{"compound": "monoclinic SrTi(AsO4)2", "space_group": "C2/m, #12", "method": "ML-DFT (r2SCAN)", "density-of-states mass md* for holes [m₀]": 4.9}
{"compound": "K3Tl3FeO8", "space_group": "C2/m", "method": "ML-DFT (r2SCAN)", "density-of-states mass md* for holes [m₀]": 5.5}
{"compound": "monoclinic PH2CdN5", "space_group": "P21/c, #14", "method": "ML-r2SCAN+rVV10", "density-of-states mass md* for holes [m₀]": 4.3}
{"compound": "triclinic In2Si3GeBi6SeS17", "space_group": "P-1, #2", "method": "ML-r2SCAN+rVV10", "density-of-states mass md* for holes [m₀]": 2.68}
{"compound": "triclinic Sr3NbZnFe2Ni3O12", "space_group": "P1, #1", "method": "ML-r2SCAN+U", "density-of-states mass md* for holes [m₀]": 8.5}
{"compound": "orthorhombic Al2RuO5", "space_group": "Pnnm, #58", "method": "ML-DFT (r2SCAN)", "density-of-states mass md* for holes [m₀]": 7.4}
{"compound": "Li3Zn3FeO8", "space_group": "P-1", "method": "ML-r2SCAN+U", "density-of-states mass md* for holes [m₀]": 3.82}
{"compound": "Y2GaP2O7", "space_group": "P21", "method": "ML-DFT (r2SCAN)", "density-of-states mass md* for holes [m₀]": 5.8}
{"compound": "K2TiAu2Se6", "space_group": "C2/m", "method": "ML-r2SCAN+rVV10", "density-of-states mass md* for holes [m₀]": 1.61}
{"compound": "monoclinic Ba3RaMnPoIrO11", "space_group": "C2/m, #12", "method": "ML-r2SCAN+U", "density-of-states mass md* for holes [m₀]": 3.80}
{"compound": "N15H18Cl2Se", "space_group": "C2", "method": "ML-r2SCAN+rVV10", "density-of-states mass md* for holes [m₀]": 9.9}
{"compound": "rhombohedral LiEuI3", "space_group": "R-3c, #167", "method": "ML-r2SCAN+rVV10", "density-of-states mass md* for holes [m₀]": 26.9}